Machine-learning estimates, not calculations

With ML-r2SCAN+rVV10, we obtain for TbNiSb(110) (F-43m) covered by V5Si3(110) (I4/mcm) (remark: this method failed a lab check: work of separation) a work of interfacial separation of 2.94 J/m^2.
Calculations on RbTmS2(10-14) (R-3m) covered by HfSiS(001) (P4/nmm) with ML-r2SCAN+rVV10 (remark: this method failed a lab check: work of separation) yield a work of interfacial separation of 0.39 J/m^2.
Calculations on TaO2(101) (P4_2/mnm) covered by PdHg(110) (P4/mmm) with ML-r2SCAN+rVV10 yield a work of interfacial separation of 1.52 J/m^2.
Calculations on KLaO2(0001) (R-3m) covered by GdVO4(100) (I4_1/amd) with ML-r2SCAN+rVV10 yield a work of interfacial separation of 0.58 J/m^2.
Calculations on NbAs(001) (I4_1md) covered by Nb3Ge(100) (Pm-3n) with ML-r2SCAN+rVV10 yield a work of interfacial separation of 4.16 J/m^2.
Calculations on Ni3Si(111) (Pm-3m) covered by PtTe2(0001) (P-3m1) with ML-r2SCAN+rVV10 yield a work of interfacial separation of 1.62 J/m^2.
With ML-r2SCAN+rVV10, we obtain for R-3m Bi3Se4(0001) on P63mc Ru7B3(0001) a work of interfacial separation of 2.84 J/m^2.
Calculations on Yb(100) (Fm-3m) covered by PdCoO2(01-15) (R-3m) with ML-r2SCAN+rVV10 yield a work of interfacial separation of 3.24 J/m^2.
Calculations on ZrSiO4(100) (I4_1/amd) covered by Sr2NBr(0001) (R-3m) with ML-r2SCAN+rVV10 yield a work of interfacial separation of 0.27 J/m^2.
Calculations on K2Se3(010) (Cmc2_1) covered by CsAuCl3(001) (I4/mmm) with ML-r2SCAN+rVV10 yield a work of interfacial separation of 0.39 J/m^2.
Calculations on Pm-3n Nb3Au(111) on P2/c YTaO4(001) with ML-r2SCAN+rVV10 (remark: this method failed a lab check: work of separation) yield a work of interfacial separation of 1.89 J/m^2.
Calculations on NiAl(110) on LaScO3(001) (orthorhombic perovskite structure) with ML-r2SCAN+rVV10 (remark: this method failed a lab check: a work of adhesion's change between two substrates) yield a work of separation (WoS) of 1.49 J/m^2.
Calculations on CaCrO4(100) (I4_1/amd) covered by Zr2Se(010) (Pnnm) with ML-r2SCAN+rVV10 (remark: this method failed a lab check: work of separation) yield a work of interfacial separation of 2.89 J/m^2.
With ML-r2SCAN+rVV10, we obtain for CuPd(110) bonded to HfC(001) (remark: this method has passed no lab check, and failed one on pairs that react) a work of separation (WoS) of 2.85 J/m^2.
With ML-r2SCAN+rVV10, we obtain for MgAu(111) (Pm-3m) covered by Ti3O(0001) (P-31c) a work of interfacial separation of 3.2 J/m^2.
With ML-r2SCAN+rVV10, we obtain for In(001) (I4/mmm) covered by FeNi(101) (P4/mmm) a work of interfacial separation of 2.28 J/m^2.